Compound	Symmetry	Case	Theory	Remark	(0/-) charge transition level above the VBM [eV]
podlesnoite (BaCa₂(CO₃)₂F₂)	-	S_F defect	ML-hybrid DFT (HSE06)	further charges may be stable	3.1
BaMg(PO₄)F	C2/c, No. 15	O_F defect	ML-r²SCAN with HSE06 band edges	further charges may be stable	2.7
Ba₆Ca₃Hf₄Sn₃O₂₃	P-4m2, No. 115	Ca_Hf defect	ML-r²SCAN with HSE06 band edges	further charges may be stable	0.8
Mo4SeS7	P63mc	Se vacancy	ML-r²SCAN with HSE06 band edges	further charges may be stable	1.0
CaF₂	Pnma, No. 62	Li_Ca defect	ML-hybrid DFT (HSE06)	further charges may be stable	1.1
Zn₂SrO₃	Imm2, No. 44	C_O defect	ML-hybrid DFT (HSE06)	further charges may be stable	2.4
Ge4Se9	Pca21	N on Se's site	ML-hybrid DFT (HSE06)	further charges may be stable	1.0
GeS₂	P4₂/nmc, No. 137	Ni_Ge defect	ML-r²SCAN+rVV10 with HSE06 band edges	further charges may be stable	1.0
MgZnTe₂	P-4m2, No. 115	Mn_Zn defect	ML-r²SCAN+rVV10 with HSE06 band edges	further charges may be stable	2.5
ZnAlSbTe	R3m, No. 160	Fe_Sb defect	ML-hybrid DFT (HSE06)	further charges may be stable	0.3
Sr₃Y₂O₆	I4/mmm, No. 139	N_O defect	ML-hybrid DFT (HSE06)	further charges may be stable	1.8
MgAsO₃F	P2₁/c, No. 14	Mgᵢ defect	ML-r²SCAN+rVV10 with HSE06 band edges	further charges may be stable	5.0
CdSnAsP	I2₁2₁2₁, No. 24	Mg_Sn defect	ML-r²SCAN with HSE06 band edges	further charges may be stable	0.0
β-FeSi₂	-	Nb_Si defect	ML-r²SCAN with HSE06 band edges	further charges may be stable	1.2
Ba₇Ca(O₂)₈	I-42m, No. 121	Sb_O defect	ML-hybrid DFT (HSE06)	further charges may be stable	2.6
antifluorite Na₂Te	-	Teᵢ defect	ML-r²SCAN+rVV10 with HSE06 band edges	further charges may be stable	2.2
chalcopyrite CuAlTe₂	-	Si_Al defect	ML-r²SCAN+rVV10 with HSE06 band edges	further charges may be stable	1.3
RaAs₈	P-1, No. 2	Ti_As defect	ML-DD-RSH-CAM	further charges may be stable	0.5
MgP₂O₆	C2/c, No. 15	Hf_Mg defect	ML-hybrid DFT (HSE06)	further charges may be stable	7.0
Ca₄Al₂Si₂O₁₁	C2, No. 5	B_Si defect	ML-r²SCAN with HSE06 band edges	further charges may be stable	1.1
CaBi2ZrS6	P21/c	Zr vacancy	ML-hybrid DFT (HSE06)	further charges may be stable	0.8
YSbSe₃	P2₁/m, No. 11	N_Se defect	ML-hybrid DFT (HSE06)	further charges may be stable	0.0
KBe₄P₃	Cmcm, No. 63	Pᵢ defect	ML-DD-RSH-CAM	further charges may be stable	0.9
ReO3-type ScF₃	-	O_F defect	ML-hybrid DFT (HSE06)	further charges may be stable	4.4
Mg₅(BiO₃)₃F	Pnma, No. 62	V_O defect	ML-DD-RSH-CAM	further charges may be stable	4.5
Ag₃TaO₄	P-43m, No. 215	W_Ta defect	ML-r²SCAN+rVV10 with HSE06 band edges	further charges may be stable	2.1
SrLaAgSe₂S	Cmcm, No. 63	N_Se defect	ML-r²SCAN+rVV10 with HSE06 band edges	further charges may be stable	0.5
AgZnGaSe₃	Cm, No. 8	N_Se defect	ML-r²SCAN+rVV10 with HSE06 band edges	further charges may be stable	0.0
Zn2AlO2N	Cmc21	Li on Zn's site	ML-DD-RSH-CAM	further charges may be stable	2.3
BaMg5Bi4	P-3m1	Ni on Mg's site	ML-hybrid DFT (HSE06)	further charges may be stable	0.2
orthorhombic perovskite PrInO₃	-	Cu_O defect	ML-r²SCAN with HSE06 band edges	further charges may be stable; 4f levels left out	3.4
TaIn₄As₃O₁₆	Cmcm, No. 63	Asᵢ defect	ML-hybrid DFT (HSE06)	further charges may be stable	3.6